Surrogate-model predictions

We ran ML-estimated r²SCAN+rVV10 on hexagonal Dy (10-10) covered by cubic TiW (111) [bcc (111)] and found that its work per unit area to separate the interface into two free surfaces is 3.55 J m-2.

We ran ML-estimated r²SCAN+rVV10 on olivine-type BeAl<sub>2</sub>O<sub>4</sub> (101) covered by cubic AlAs (110) and found that its work per unit area to separate the interface into two free surfaces is 1.14 J m-2.

When cubic Ge (110) covered by hexagonal HfB<sub>2</sub> (0001) is calculated with ML-estimated r²SCAN+rVV10 (remark: this method failed a lab check: work of separation), the work per unit area to separate the interface into two free surfaces is 3.64 J m-2.

When orthorhombic MgB<sub>4</sub> (101) covered by cubic Laves phase LuIr<sub>2</sub> (111) is calculated with ML-estimated r²SCAN+rVV10 (remark: this method failed a lab check: work of separation), the work per unit area to separate the interface into two free surfaces is 3.1 J m-2.

We ran ML-estimated r²SCAN+rVV10 on cubic Na<sub>2</sub>S (111) covered by hexagonal ZrB<sub>2</sub> (10-11) (remark: this method failed a lab check: work of separation) and found that its work per unit area to separate the interface into two free surfaces is 0.59 J m-2.

When P-62m TaN(11-20) on P4/mmm TaRu(101) is calculated with ML-estimated r²SCAN+rVV10, the work per unit area to separate the interface into two free surfaces is 4.04 J m-2.

We ran ML-estimated r²SCAN+rVV10 on C2/c BiO2(111) on Fd-3m Si(111) and found that its work per unit area to separate the interface into two free surfaces is 4.94 J m-2.

When a Mo (110) coating on VB (111) is calculated with ML-estimated r²SCAN+rVV10 (remark: this method has passed no lab check, and failed one on pairs that react), the reversible work per unit area to separate the interface into two free surfaces is 5.2 J m-2.

When Fm-3m Cs2GeF6(111) on P-31m PbSb2O6(11-20) is calculated with ML-estimated r²SCAN+rVV10, the work per unit area to separate the interface into two free surfaces is 0.23 J m-2.

We ran ML-estimated r²SCAN+rVV10 on monoclinic Sr<sub>2</sub>B<sub>2</sub>O<sub>5</sub> (001) covered by tetragonal FePt (100) (remark: this method failed a lab check: work of separation) and found that its work per unit area to separate the interface into two free surfaces is 1.32 J m-2.

When Pnma TiB(101) on R-3c MgCO3(10-14) is calculated with ML-estimated r²SCAN+rVV10 (remark: this method failed a lab check: work of separation), the work per unit area to separate the interface into two free surfaces is 1.45 J m-2.

We ran ML-estimated r²SCAN+rVV10 on a Pb (001) coating on V<sub>2</sub>O<sub>5</sub> (001) (remark: this method failed a lab check: a work of adhesion's change between two substrates) and found that its reversible work per unit area to separate the interface into two free surfaces is 0.62 J m-2.

We ran ML-estimated r²SCAN+rVV10 on rhombohedral IrF<sub>3</sub> (0001) covered by β-TeO<sub>3</sub> (0001) and found that its work per unit area to separate the interface into two free surfaces is 3.06 J m-2.

We ran ML-estimated r²SCAN+rVV10 on cubic YbHg (110) covered by α-Al (100) and found that its work per unit area to separate the interface into two free surfaces is 1.99 J m-2.

When wolframite-type ZnWO<sub>4</sub> (010) covered by Mn5Si3-type Y<sub>5</sub>Si<sub>3</sub> (10-10) is calculated with ML-estimated r²SCAN+rVV10 (remark: this method failed a lab check: work of separation), the work per unit area to separate the interface into two free surfaces is 2.18 J m-2.

When Zn(0001) on SrF2(111) (fluorite structure) is calculated with ML-estimated r²SCAN+rVV10 (remark: this method failed a lab check: a work of adhesion's change between two substrates), the reversible work per unit area to separate the interface into two free surfaces is 0.32 J m-2.

We ran ML-estimated r²SCAN+rVV10 on cubic CdSe (100) covered by antiperovskite Ti<sub>3</sub>AlC (110) (remark: this method failed a lab check: work of separation) and found that its work per unit area to separate the interface into two free surfaces is 2.83 J m-2.

When orthorhombic Ba<sub>2</sub>ZnSb<sub>2</sub> (110) covered by cubic BN (110) is calculated with ML-estimated r²SCAN+rVV10, the work per unit area to separate the interface into two free surfaces is 0.49 J m-2.

When cubic La<sub>2</sub>O<sub>3</sub> (110) covered by full-Heusler Co<sub>2</sub>FeAl (110) is calculated with ML-estimated r²SCAN+rVV10 (remark: this method failed a lab check: work of separation), the work per unit area to separate the interface into two free surfaces is 1.12 J m-2.

We ran ML-estimated r²SCAN+rVV10 on trigonal CaMg<sub>2</sub>Bi<sub>2</sub> (0001) covered by L12 ScRh<sub>3</sub> (111) (remark: this method failed a lab check: work of separation) and found that its work per unit area to separate the interface into two free surfaces is 1.98 J m-2.

When Cu3Au-type NbIr<sub>3</sub> (110) covered by orthorhombic ZrSi (010) is calculated with ML-estimated r²SCAN+rVV10, the work per unit area to separate the interface into two free surfaces is 4.79 J m-2.

We ran ML-estimated r²SCAN+rVV10 on tetragonal CuBSe<sub>2</sub> (101) covered by cubic ScS (100) (remark: this method failed a lab check: work of separation) and found that its work per unit area to separate the interface into two free surfaces is 0.66 J m-2.

When cubic Ge (110) covered by cubic MgPd (111) is calculated with ML-estimated r²SCAN+rVV10 (remark: this method failed a lab check: work of separation), the work per unit area to separate the interface into two free surfaces is 2.29 J m-2.

When body-centered cubic K (100) covered by tetragonal W<sub>2</sub>B (001) is calculated with ML-estimated r²SCAN+rVV10, the work per unit area to separate the interface into two free surfaces is 1.18 J m-2.